Ba₂Sr₉Ga₃Sn₂Rh₅ (No. 12) | ML-r2SCAN | compression modulus: 31.9 GPa